HgAu7TcSb7F48 (P1)
functional: ML-r2SCAN+rVV10
hole effective mass mh*: 28.1 m0

Sn4GePI (I-4), (312) surface
functional: ML-r2SCAN+D4
E_vac − E_VBM: 4.68 eV

MgAl3SiP5 (P1), Al_Si + Si_Al antisite pair, charge: 0
functional: ML-r2SCAN
formation energy of a pair of neighbouring anti-site defects: 0.26 eV

AuSiB6 (Cmce), (110) surface, from the bulk band edges
functional: ML-HSE06
E_vac − E_VBM: 5.47 eV